Estimates, from a fitted model

Columns: ML-estimated volume per atom [Å³ per atom]; ML-estimated bulk modulus [GPa]; ML-estimated modulus of rigidity [GPa]; ML-estimated thermal conductivity κ [W/(m K)]; ML-estimated Debye temperature θ_D [K]
PdPrRbO3: 16.40 90 46 2.63 339
FeAlH4NF6: 9.55 54 30 2.05 482
Nb3Ag2Ni3HO12: 11.12 140 47 1.42 378
Rb3LuAs2O8 [P-3]: 17.05 48 26 1.80 293
C6La2FeO4: 14.20 80 34 3.86 379
MoBa2O4 [P21/c]: 15.94 100 50 2.56 353
MoLaAsO: 18.83 100 44 3.54 296
CuH10C5SIO2: 11.54 12 6.7 1.40 244